| crystal | theory | remark | n-type SBH [eV] |
|---|---|---|---|
| monolayer MoTe2 on Zn(0001) | ML-r2SCAN+rVV10 with HSE06 band edges | this method failed a lab check | 0.49 |
| monolayer PdS2 on Ag(111) | ML-r2SCAN+rVV10 with HSE06 band edges | this method failed a lab check | 0.44 |
| 1L-antimonene/NiAl(110) | ML-r2SCAN+rVV10 with HSE06 band edges | this method failed a lab check | 0.67 |
| 1L-BiOCl/Sb(01-12) | ML-r2SCAN+rVV10 with HSE06 band edges | this method failed a lab check | -0.17 |
| 1L-ZrS3/AuAl2(111) | ML-r2SCAN+rVV10 with HSE06 band edges | this method failed a lab check | 0.18 |
| 1L-MoSi2N4/IrO2(110) | ML-r2SCAN+rVV10 with HSE06 band edges | this method failed a lab check | 1.63 |
| 1L-Sb2Te3/Td-MoTe2 | ML-r2SCAN+rVV10 with HSE06 band edges | this method failed a lab check | 0.32 |
| 1L-MoTe2/TiS2 | ML-r2SCAN+rVV10 with HSE06 band edges | this method failed a lab check | 1.42 |